Approximate values: calculated results with some random noise added.

Approximate HSE06 hybrid DFT predicts the partition energy E_part (in In0.25Ga0.75As − in GaAs) for Be incorporated on Ga or In sites at the In0.25Ga0.75As/GaAs(001) heterojunction interface (1.56×10¹⁴ cm⁻²) to be -0.04 eV.
We report the approximate r2SCAN meta-GGA dopant energy at the interface relative to that in bulk Si0.5Ge0.5 for substitutional Bi on Ge or Si sites at the Si0.5Ge0.5/Si(110) interface (0.6×10¹⁴ cm⁻²) (remark: the alloy is an ordered stand-in) as about 0.04 eV.
The approximate r2SCAN meta-GGA value of the work of separation with slabs frozen at the interface geometry for crystalline Ti3WN4/amorphous alumina, with 2 O/nm² at the interface (remark: a learned potential made the glass) is about 2.49 J m-2.
In the case of migration of the In interstitial in lanthanum sesquioxide (P-3m1, hexagonal, charge state +1), the upper bound on the 3D migration barrier from approximate r2SCAN meta-GGA is 1.59 eV.
Q: What is the approximate HSE06 hybrid DFT ΔE_m for 3D migration for Mn migration by the interstitial mechanism in GaP (F-43m, zinc-blende, charge +2, unpaired electrons: 5)? A: about 0.84 eV.
With approximate r2SCAN meta-GGA, the dopant energy on the Si lattice site in the third Si atomic layer from the interface, relative to the primary interface site for the GaP/Si(001) heterojunction with N replacing an interfacial Si atom (1.69×10¹⁴ cm⁻²) (remark: another sort of site lies lower) is 0.6 eV.
Approximate r2SCAN meta-GGA | Cu_i at the Ge/Si(110) heterointerface (1.59×10¹⁴ cm⁻²) (remark: another sort of site lies lower) | dopant segregation energy (interface minus Ge bulk) | about -0.4 eV
[approximate HSE06 hybrid DFT] The dopant segregation energy (interface minus Si bulk) for N_Ge or N_Si at the Ge/Si(110) interface (1.59×10¹⁴ cm⁻²) (remark: another sort of site lies lower) is -0.19 eV.
Using approximate r2SCAN meta-GGA, we find that the dopant segregation energy (interface minus Si bulk) for substitutional Zn on Ge or Si sites at the Si0.75Ge0.25/Si(110) interface (0.6×10¹⁴ cm⁻²) (remark: the alloy is an ordered stand-in) is about -0.25 eV.
